formula & symmetry & case & functional & remark & result \\
\hline
cubic TiN (100) on cubic Cu (100), fit 2 & - & - & ML-r2SCAN+rVV10 & this method failed a lab check & W$_{sep}$ 1.8 J m⁻² \\
cubic PbTe (100)/SiC (110) [F$\bar{4}$3m] interface & - & - & ML-r2SCAN+rVV10 with HSE06 band edges & - & band offset VBM(PbTe) − VBM(SiC) 1.1 eV \\
Ba$_4$AcAl$_2$FeTe$_{10}$ & Cmc2$_1$ & - & ML-r2SCAN+rVV10 & without LO-TO splitting & ω$_{max}$(Γ) 346 cm-1 \\
cubic InP (110)/cubic ZnS (100) interface & - & - & ML-r2SCAN+rVV10 with HSE06 band edges & - & band offset VBM(InP) − VBM(ZnS) 0.9 eV \\
Ag$_2$InSbO$_6$ & P2/m & In self-interstitial & ML-DFT-HSE06 & further charges may be stable & acceptor level (-1/0) above E$_v$ 1.6 eV \\
PrRhIn$_4$(100) surface & Cmcm & - & ML-DFT-r2SCAN & - & E$_{ad}$ of H using r²SCAN -0.5 eV \\
film of a-Hf$_{0.8}$Mg$_{0.2}$O$_{1.1}$N$_{0.47}$ on MoS$_2$ monolayer & - & - & ML-r2SCAN with hybrid band edges & a learned potential made the glass; this method failed a lab check & CBO (Hf$_{0.8}$Mg$_{0.2}$O$_{1.1}$N$_{0.47}$ relative to MoS$_2$) 2.2 eV \\
RbAcSiSe$_4$ & P2$_1$/m & - & ML-r2SCAN+rVV10 & - & hole effective mass m$_h$* 0.8 m₀ \\
Mn$_2$V$_3$O$_8$ & Pca2$_1$ & - & ML-r2SCAN+U+rVV10 & - & heat of formation -2.3 eV atom⁻¹ \\
BeAl$_2$SiO$_6$ & Pnma & - & ML-r2SCAN+rVV10 & - & incompressibility 222 GPa \\
MgThSO$_6$(0001) surface & P$\bar{3}$1c & - & ML-DFT-r2SCAN & - & VBM depth below vacuum 6.8 eV \\
amorphous SiO$_2$/HfO$_2$ stack with an oxide layer whose cations are 75% tantalum and 25% holmium & - & - & ML-DFT-r2SCAN & a learned potential made the glass; this method failed a lab check; the HfO2 is largely crystalline & change in threshold voltage -0.13 V \\
PbTi$_4$(VO$_4$)$_6$ & R$\bar{3}$ & - & ML-DFT-r2SCAN & - & incompressibility 59 GPa \\
Zn3AsN & Pnma & - & ML-r2SCAN+rVV10 & - & CBM effective mass 0.17 m₀ \\
ZnAg$_2$SnTeSe$_4$ & P2$_1$/c & - & ML-r2SCAN+rVV10 & - & heat of formation -0.3 eV atom⁻¹ \\
Y2P2Ga & Immm & (100) surface & ML-DFT-r2SCAN & - & E$_{ad}$ of H using r²SCAN -0.2 eV \\
cubic Ta (100) contact to hexagonal Na$_3$As (10$\bar{1}$0), fit 2 & - & - & ML-r2SCAN+rVV10 with HSE06 band edges & this method failed a lab check & n-type Schottky barrier -0.4 eV \\
CsLiZrSe3 & Cmcm & - & ML-r2SCAN and r2SCAN+rVV10 & - & electronic dielectric constant 6.5 \\
La$_3$Se$_4$ contact on 6H-SiC (000$\bar{1}$) & - & - & ML-r2SCAN with HSE06 band edges & this method failed a lab check & n-type Schottky barrier 2.1 eV \\
manganese(II) sulfide & F$\bar{4}$3m & - & ML-r2SCAN, quasi-harmonic to first order & - & α$_V$/3 at 300 K (r2SCAN) 3 ×10⁻⁶ K⁻¹ \\
hexagonal WSe$_2$ (0001)/tetragonal Bi$_2$O$_2$Se (103) interface & - & - & ML-r2SCAN+rVV10 with HSE06 band edges & - & band offset VBM(WSe$_2$) − VBM(Bi$_2$O$_2$Se) 0.4 eV \\
GdIr$_2$Ge$_2$(103) surface & P4/nmm & - & ML-RPBE & - & N adsorption energy (RPBE) -0.2 eV \\
HfSnO$_4$ & I4$_1$/amd & - & ML-QSGW & - & predicted VBM–CBM gap 6.1 eV \\
NaAgO & Pnma & (100) surface & ML-DFT-r2SCAN & - & VBM depth below vacuum 3.5 eV \\